ML estimates for real and hypothetical materials (not simulated directly)

formula; space group; case; theory; remark; result
a-Zn0.45Al0.43Sr0.12O1.025N0.127; -; -; ML-r²SCAN+rVV10; a learned potential made the glass; Young's modulus 102 GPa
ThBi6O12; P1, No. 1; -; ML-r2SCAN; -; ε∞ 5.73
Cd2YbSb2; P-3m1, No. 164; (10-10) facet; ML-r²SCAN+rVV10; -; E_vac − EF 3.54 eV
C18H18Br2O10; Pnma, No. 62; -; ML-r²SCAN+rVV10; -; hole mass 7.5 m0